Estimates, from a fitted model

compound | ML-estimated fundamental band gap [eV]
Bi0.61Y0.39VO4, 2.59
ErMnS2Br, 2.64
BaAl2B1.8La0.2O7, 5.89
Cs0.59Rb0.41I, 5.73
Ca2Ge2FeO7, 2.99
RbCd4Al5S12, 3.32
P-6m2 AlS0.64Se0.36, 2.50
Cd0.97Zn0.03Te, 1.52
Ga2SnBaS6, 2.88
Ge0.75Sn0.25Bi2Te4, 0.20
Cs2CdGe2S6, 2.98
CeMg3As3, 0.80
PrZn4GeP5, 0.84
Rb2Zn3SiP4, 1.75
Pm-3m WO2.43F0.57, 3.43
NdHSeO5, 4.86
Ba2InAsS5, 2.61
LaDyO3, 5.45
Ca2Mn0.97Zn0.03TeO6, 2.84
SrCu2SiSe4, 2.44
MgCl, 3.61
CsHo0.06Er0.94ZnSe3, 2.50
Ho3MoN7, 1.84
K3B6S10Cl, 3.39